# Values estimated by a neural network for known or invented materials

- amorphous Y59Pt41 oxide: ML-r²SCAN+rVV10 (remark: a learned potential made the glass) modulus of elasticity 98 GPa
- TaB2 on SiGe(110): ML-r2SCAN γ_int 1.2 J m⁻²
- amorphous niobium-hafnium-arsenic alloy (64 at.% Nb, 28 at.% Hf and 8 at.% As): ML-r²SCAN+rVV10 (remark: a learned potential made the glass) density 9.9 g cm⁻³
- orthorhombic AgZnGaTe3 [C2221, no. 20]: ML-r2SCAN estimated Eg 1.0 eV
- Mg4ZrScB16Au2 [Pm]: ML-r2SCAN estimated Eg 0.0 eV
- Ca2YAgTe4 [I4/mmm]: ML-r²SCAN and r²SCAN+rVV10 high-frequency relative permittivity 8
- monoclinic Ti6Co6PtAl (31-1) [C2/m, no. 12]: ML-r2SCAN electron work function 4.1 eV
- orthorhombic Cu3FeO4 [Pmn21, no. 31]: ML-PBEsol+U (remark: without LO-TO splitting) highest-frequency Γ mode without LO–TO splitting 622 cm-1
- amorphous Ga21Sb12Se34Te33: ML-r²SCAN+rVV10 (remark: a learned potential made the glass) modulus of elasticity 24 GPa
- orthorhombic CaLaAgSeS2 (001) [Cmcm, no. 63], from the bulk band edges: ML-r²SCAN+rVV10 valence band maximum below the vacuum level 5.6 eV
- orthorhombic RaLu2O4 [Pnma, no. 62], neutral Lu vacancy, in the lutetium-rich limit: ML-r2SCAN defect formation enthalpy ΔHf 12.8 eV
- NbAl3/diamond (001) Schottky junction: ML-r²SCAN with HSE06 band edges (remark: this method failed a lab check) φBn 4.3 eV
- hexagonal KBC [P63/mmc, no. 194]: ML-r²SCAN+rVV10, quasi-harmonic to first order average linear CTE at 300 K (r2SCAN) 9 10⁻⁶/K
- In (101)/ML InSe junction: ML-r²SCAN+rVV10 work of separation without relaxation 0.4 J m⁻²
- tetragonal In8P7NS32 (210) [P-4, no. 81]: ML-r²SCAN+rVV10 surface formation energy 0.4 J m⁻²
- monoclinic Ba5Ca2Mg2As6 [C2, no. 5]: ML-r²SCAN+rVV10 (remark: without LO-TO splitting) highest-frequency Γ mode without LO–TO splitting 268 cm-1